Estimates, from a fitted model

Columns: ML-estimated band gap E_g [electronvolts]; ML-estimated average volume per atom [Å³]; ML-estimated highest phonon frequency [cm⁻¹]; ML-estimated thermal conductivity [W/(cm K)]; ML-estimated heat of formation [eV/atom]
BaCu2Ge0.13Sn0.87Se4: 1.6 26.2 263 0.0075 -0.8
cesium niobium telluride (Cs3Nb2Te11): 0.9 38.0 248 0.0090 -0.64
indium gallium phosphide (In0.14Ga0.86P): 2.2 21.1 381 0.203 -0.49
YbMn0.94Al0.06O3: 1.5 11.43 660 0.0346 -2.9
Ga2SiPbS6: 2.8 22.5 586 0.0091 -0.8
PrH3 (praseodymium trihydride): 2.2 10.88 1445 0.0458 -0.60
Nb3As2O9: 2.4 13.05 916 0.0202 -2.3
NaAl3P2S10: 3.4 23.1 645 0.0151 -0.9